Surrogate-model predictions

With estimated r2SCAN, we obtain for the 0 state of N_O–V_O pair in HfO2 in Pca21 (polar orthorhombic) a hopping barrier for long-range diffusion of 2.04 eV.